BaNi₂O₄ (P2₁/m)
functional: ML-r2SCAN+U
valence-band hole effective mass: 2.3 m_e

Hf₇Tl₈Cu₈SnTe₂₄ (P2₁/m)
functional: ML-r2SCAN+rVV10
ΔHf: -0.6 eV/atom

Ce(111) on a TiSi₂(001) (C54 structure) substrate
functional: ML-r2SCAN+rVV10
remark: this method failed a lab check
work of separation: 3.0 J/m2

film of Ni₃B(011) on KNdTe₂(101̄4)
functional: ML-r2SCAN+rVV10 with HSE06 band edges
remark: this method failed a lab check; 4f levels left out
n-type SBH: 0.6 eV

NbSnGe (Cmcm), (021) surface
functional: ML-LDA
surface energy per unit area: 1.3 J/m2

Ba3WO6 (P21/c)
functional: ML-HSE06
εs: 29

SrSBr (Immm)
functional: ML-r2SCAN+rVV10
ΔHf: -2.0 eV/atom

SrY₂O₄(001) on a Ba₃P₂O₈(0001) substrate
functional: ML-r2SCAN+rVV10 with HSE06 band edges
Ev(SrY₂O₄) - Ev(Ba₃P₂O₈): 0.7 eV

PbTiO₃/AgNbO₃ (substrate: PbSnO₃(001))
functional: an ML model of a dielectric-dependent hybrid with spin–orbit coupling
remark: this method failed a lab check
Ec(AgNbO₃) - Ec(PbTiO₃): -0.4 eV

ZrWO5 (Pbcm), (010) surface, from the bulk band edges
functional: ML-HSE06
ionization potential: 9.1 eV

Sr₂LaTaO₆ (R3̄)
functional: ML-r2SCAN
predicted energy band gap: 4.4 eV

amorphous InTiOx (In:Ti = 52:48)
functional: ML-r2SCAN
remark: a learned potential made the glass
dielectric constant κ (static): 22